Calculated results with some random noise added

[approximate HSE06] diamond cubic Si (Fd-3m), complex formed by lithium at an interstitial site and a single vacancy (remark: the atom fills the vacancy): transition level below conduction band (0/-1) = 0.8 eV
[approximate HSE06] alpha-quartz SiO2 (P3221), complex formed by copper at an interstitial site and carbon on the silicon site (remark: C_Si–Cu_i can rearrange into a lower defect): transition level below conduction band (+1/0) = 3.13 eV
[approximate HSE06] polar orthorhombic HfO2 (Pca21), complex formed by hydrogen at an interstitial site and titanium on the hafnium site: transition level below conduction band (-2/-3) = 0.9 eV
[approximate HSE06] HfZrO4 (Pc), missing zirconium atom, alloy in an ordered configuration (remark: the host may rearrange around v_Zr(-1); v_Zr can rearrange into a lower defect): transition level below conduction band (-1/-2) = 3.81 eV
[approximate HSE06] InGaZnO4 (P2/m), N on O's site next to Sn on In's site, an ordered alloy: transition level below conduction band (+1/0) = 2.64 eV
[approximate HSE06] bixbyite In2O3, complex formed by nitrogen on the oxygen site and molybdenum on the indium site (remark: the host may rearrange around Mo_In–N_O(+7); Mo_In–N_O(+7) may not be converged; the host may rearrange around Mo_In–N_O(+4)): transition level below conduction band (+7/+4) = 2.23 eV
[approximate HSE06] 4H-SiC (P63mc), complex formed by a missing carbon atom and nitrogen on the carbon site: transition level below conduction band (0/-1) = 0.89 eV
[approximate HSE06] α-Al2O3 (R-3c), carbon on the oxygen site: transition level below conduction band (+2/0) = 5.07 eV
[approximate HSE06] wurtzite AlN (P63mc), complex formed by zinc on the aluminum site and zinc on the aluminum site: transition level below conduction band (0/-1) = 4.79 eV
[approximate HSE06] zinc-blende GaP, complex formed by zinc on the gallium site and cadmium on the gallium site: transition level below conduction band (-1/-2) = 1.34 eV
[approximate HSE06] HfSiO4 (I41/amd), P on Si's site next to Y on Hf's site (remark: some electrons of P_Si–Y_Hf(-4) may be the host's own; P_Si–Y_Hf(-4) may not be converged): transition level below conduction band (-2/-4) = 0.86 eV
[approximate HSE06] wurtzite GaN (P63mc), carbon on the gallium site: transition level below conduction band (+2/+1) = 3.03 eV
[approximate HSE06] zinc-blende GaAs, complex formed by copper on the gallium site and an arsenic antisite on the gallium site: transition level below conduction band (+1/0) = 1.12 eV
[approximate HSE06] beta-Si3N4 (P63/m), complex formed by carbon on the nitrogen site and aluminum on the silicon site: transition level below conduction band (+1/0) = 5.55 eV
[approximate HSE06] monoclinic Ga2O3, complex formed by zirconium on the gallium site and iron on the gallium site: transition level below conduction band (+1/0) = 0.88 eV
[approximate HSE06] monoclinic ZrO2, complex formed by hydrogen at an interstitial site and a missing oxygen atom (remark: the atom fills the vacancy): transition level below conduction band (+1/0) = 0.18 eV